A fitted model's guesses for possibly hypothetical materials (not calculations):

ML-HSE06 with spin–orbit coupling predicts that InAlSb (81.25% In)/InGaSb (87.5% In) on a (001) GaSb substrate (remark: this method failed a lab check) has a CBM of In₀.₈₇₅Ga₀.₁₂₅Sb relative to In₀.₈₁₂₅Al₀.₁₈₇₅Sb of -0.25 eV.

ML-r2SCAN+U gives Li₃Ti₂V₂AgP₂O₁₄ (P1) a ΔEf of -2.57 eV/atom.

ML-r2SCAN+rVV10 predicts that Be₂GeS₄ (I4̄2m) has a B0 of 63 GPa.

ML-DFT-r2SCAN gives Rb₂Mg₂ZrBe₆TeF₂₀ (P6̄c2) a predicted band gap of 3.58 eV.

ML-r2SCAN+rVV10 gives the PdSi(011) [Pnma]/Ba₄Sb₂O(001) [I4/mmm] interface (remark: this method failed a lab check) a work of separation per unit area of 1.08 J m⁻².

ML-r2SCAN+rVV10 gives Tl₆SnAs₂S₉ (P1) a hole effective mass of 1.29 m₀.

ML-r2SCAN+rVV10 predicts that AlSeI (Pca2₁) has a hole effective mass of 2.02 m₀.

ML-DFT-r2SCAN gives the (0001) La₃Ga₃Hg₄O₁₃ surface (P3̄m1) a γ_surf of 0.50 J m⁻².

ML-r2SCAN with HSE06 band edges predicts that a manganese-on-tin antisite in Mn₃Sn₇O₂₀ (Cmmm) (in the growth limit that most favours this defect) (remark: further charges may be stable) has a formation energy for EF in the middle of the band gap of 0.19 eV.

ML-r2SCAN+rVV10 predicts that non-crystalline Ge-B-O-N (cation ratio Ge:B = 70:30, N/(N+O) = 0.55) (remark: a learned potential made the glass) has a formation energy per atom (E_form) of -1.06 eV/atom.

ML-DFT-r2SCAN predicts that Sr₂Ca₃MnPt₃Au₄ (Pmm2) has a ΔEf of -0.84 eV/atom.

ML-r2SCAN+rVV10 predicts that K₉Ce₃U₆ZnTe₁₉ (P1) has a predicted band gap of 0.22 eV.